Learned estimates of DFT results for materials that may not exist (not simulated directly):

We ran ML-r2SCAN on GdRu2(0001) (space group R-3c) and found that its surface energy is 1.79 J/m2.

We ran ML-r2SCAN on Ca3In2As4(010) (space group C2/c) and found that its surface energy is 0.65 J/m2.

We ran ML-r2SCAN on CsAcS2(0001) (space group R-3m) and found that its surface energy is 0.37 J/m2.

We ran ML-r2SCAN on Mg4ScHf3N8(02-21) (space group R-3m) and found that its surface energy is 1.46 J/m2.